Task: estimate the ML-HSE06 result for the (116) surface of Cs6CdSi4Sb6P2 (I-42d, tetragonal) (from the bulk band edges).
Answer: ionisation energy 3.58 eV

Q: What does ML-r2SCAN+rVV10 give for the (20-21) surface of MgBaSe2 (P-6c2) (from the bulk band edges)?
A: The ionisation energy is 4.75 eV.

Task: estimate the ML-r2SCAN+U result for the (0001) surface of KPtAtO6 (P312, trigonal) (from the bulk band edges).
Answer: ionisation energy 4.72 eV

Task: estimate the ML-HSE06 result for the (20-1) surface of Ca2WO5 (C2, monoclinic) (from the bulk band edges).
Answer: ionisation energy 6.32 eV

Task: estimate the ML-r2SCAN+U result for the (101) surface of Fe3Ge2S8 (P21/c, monoclinic) (from the bulk band edges).
Answer: ionisation energy 5.91 eV

Q: What does ML-r2SCAN give for the (101) surface of Fe2CdS3 (P-1) (from the bulk band edges)?
A: The ionisation energy is 5.41 eV.

Q: What does ML-HSE06 give for the (11-2) surface of Ca3In2N4 (C2/c, monoclinic) (from the bulk band edges)?
A: The ionisation energy is 3.76 eV.

Q: What does ML-r2SCAN+U give for the (10-2) surface of BaCaVF7 (P21/c) (from the bulk band edges)?
A: The ionisation energy is 5.71 eV.

Q: What does ML-HSE06 give for the (001) surface of Ca2GeO4 (Cmce, orthorhombic) (from the bulk band edges)?
A: The ionisation energy is 7.08 eV.

Q: What does ML-r2SCAN give for the (100) surface of Sr3TiO5 (P4/ncc, tetragonal) (from the bulk band edges)?
A: The ionisation energy is 3.32 eV.

Q: What does ML-HSE06 give for the (010) surface of Gd4Al4S11 (Pm, monoclinic) (from the bulk band edges)?
A: The ionisation energy is 4.68 eV.

Task: estimate the ML-HSE06 result for the (010) surface of ZnMoO4 (P2/c, monoclinic) (from the bulk band edges).
Answer: ionisation energy 8.11 eV

Task: estimate the ML-HSE06 result for the (110) surface of HgZn3Te4 (Pmn21, orthorhombic) (from the bulk band edges).
Answer: ionisation energy 5.46 eV

Q: What does ML-r2SCAN give for the (10-1) surface of Ca5Al2Si3S14 (C2/c, monoclinic) (from the bulk band edges)?
A: The ionisation energy is 6.11 eV.

Q: What does ML-HSE06 give for the (11-1) surface of HfVN3 (C2/c, monoclinic) (from the bulk band edges)?
A: The ionisation energy is 6.49 eV.

Q: What does ML-HSE06 give for the (11-1) surface of Rb2GeS3 (C2/m) (from the bulk band edges)?
A: The ionisation energy is 5.24 eV.

Q: What does ML-HSE06 give for the (101) surface of Na2MgCl4 (I4/mmm, tetragonal) (from the bulk band edges)?
A: The ionisation energy is 7.89 eV.

Q: What does ML-HSE06 give for the (10-14) surface of FrGdS2 (R-3m, rhombohedral) (from the bulk band edges)?
A: The ionisation energy is 4.98 eV.

Q: What does ML-r2SCAN give for the (110) surface of CaAl2C2 (Pnma, orthorhombic) (from the bulk band edges)?
A: The ionisation energy is 3.58 eV.

Task: estimate the ML-HSE06 result for the (100) surface of C7H3O2N2Cl (P-1) (from the bulk band edges).
Answer: ionisation energy 6.50 eV

Q: What does ML-r2SCAN give for the (20-3) surface of Na5SbO5 (C2/m, monoclinic) (from the bulk band edges)?
A: The ionisation energy is 4.18 eV.

Task: estimate the ML-HSE06 result for the (10-1) surface of ScCuZnS3 (P21/m) (from the bulk band edges).
Answer: ionisation energy 5.51 eV

Q: What does ML-r2SCAN+rVV10 give for the (11-20) surface of P3ScS6 (R-3, rhombohedral) (from the bulk band edges)?
A: The ionisation energy is 6.35 eV.

Q: What does ML-HSE06 give for the (102) surface of ZnBeTe2 (I-42d, tetragonal) (from the bulk band edges)?
A: The ionisation energy is 5.66 eV.